According to ML-r2SCAN+U, Ag$_3$Fe(SbO$_4$)$_2$ (space group C2/c) has a hole mass of 5.9 m_e.

According to ML-r2SCAN+rVV10 with HSE06 band edges, a selenium-on-bismuth antisite in Bi$_4$In$_2$Se$_9$ (space group P-3c1) (under the most favorable growth conditions for the defect) (remark: further charges may be stable) has a formation energy with Fermi level in mid gap of 0.83 eV.

At the ML-r2SCAN+rVV10 level, the TiN(100)/single-layer WSe$_2$ junction shows a unrelaxed work of separation of 0.64 J/m².

At the ML-r2SCAN meta-GGA level, amorphous Al50Si34P13B3 oxynitride with 16% N (remark: a learned potential made the glass) shows a static dielectric constant of 6.48.